Estimated by a model fitted to DFT

Formula	Method	Remark	Ideal work of separation (W_sep) [J/m^2]
tetragonal IrO2(101)/trigonal TiS2(0001)	ML-predicted r2SCAN+rVV10	this method failed a lab check: work of separation	0.41
tetragonal Ca4As2O(001)/trigonal ZrS2(0001)	ML-predicted r2SCAN+rVV10	-	0.69
cubic Ca(111)/cubic KI(100)	ML-predicted r2SCAN+rVV10	this method failed a lab check: work of separation	0.22
cubic Cu(110)/orthorhombic TiGe2(111)	ML-predicted r2SCAN+rVV10	-	2.65
I41/a CaMoO4(101) on Fd-3m Si(100)	ML-predicted r2SCAN+rVV10	-	0.89
hexagonal Hf(10-10)/cubic YPt3(100)	ML-predicted r2SCAN+rVV10	-	5.49
tetragonal CuAu(001)/hexagonal WN(10-10)	ML-predicted r2SCAN+rVV10	-	2.71
cubic Ir2P(110)/orthorhombic NiB(111)	ML-predicted r2SCAN+rVV10	-	3.32